Surrogate-model predictions

Compound & Space group & System & Theory & Result \\
\hline
4H-SiC & P63mc & B on C's site next to Zn on Si's site & ML-HSE06 & complex binding energy, B_C(+1) + Zn_Si(+1) → B_C–Zn_Si(+2) 1.62 eV \\
monoclinic HfO2 & P21/c & Be atom occupying a Hf site paired with Re replacing a Hf atom & surrogate HSE06 & binding energy of the pair in charge state -1 0.75 eV \\
monoclinic ZrO2 & P21/c & nearest-neighbour pair of Ge at a site normally held by Zr and O on the Zr sublattice & ML-predicted HSE06 & Fermi-level-dependent binding energy at the host's own trapped hole's level 0.43 eV \\
HfZrO4 & Pc & Zn_Hf-N_i complex, an ordered alloy & ML-estimated HSE06 & binding energy (Fermi level at the conduction band's bottom) -0.16 eV \\